Surrogate-model predictions

## ferroelectric orthorhombic HfO₂, complex formed by lutetium replacing hafnium and rhenium replacing hafnium
surrogate HSE results
pairing energy for n-type limit, EF = Ec (positive if bound): -0.49 eV

## beta-SiC, complex formed by bromine replacing silicon and a hydrogen interstitial
ML-predicted HSE results
pairing energy for neutral pair from neutral constituents (positive if bound): 2.21 eV